Estimates, from a fitted model

ML-estimated room-temperature thermal conductivity [W/(m K)]:
Cl₄CsNbSe: 0.60
ZrScSb: 13.3
CaO₆PdPt₂: 8.0
Pd6FeSb2: 13.2
Zr6Sb2Ru: 11.4
Na8SiTe6 (F-43m): 0.78
Nd₂S₂Se₃Sr₂ (#14): 1.31
Pt₂S₇Sm₂: 4.38
BaMn₃Nd₂O₁₀: 2.54
GaSbSe₃: 0.98
PbS₂: 1.46
Hg3Se2F2 (I213): 0.447
Bi₂Cl₉Rb₃: 0.375
NaCuS: 1.55
Ca₅Ga₂Sb₆: 1.38
Dy₂GeS₅ (#55): 1.42
La₀.₈₅Y₀.₁₅NO₄: 2.37
GeNi₂ (#225): 22.6
B₄O₁₂Si₃ (#220): 9.7
Cl₃I₈Li₃Sn₂: 0.56
PdSbTm: 3.04
CeSb₂Zn₂: 2.92
PtSiO3: 15.9
Au₃Br₁₉P₂: 0.70
La₆O₁₂W: 2.16
ZrCrSi: 12.9
MgZnSi2P4: 13.4
Co₂O₁₆Rh₄TiW₂: 2.76
LiAgO: 2.94
O₀.₆₅Ti₀.₃₅CoSb: 3.45
TaCoP: 9.1
ClSe₄Te₃ (#2): 0.84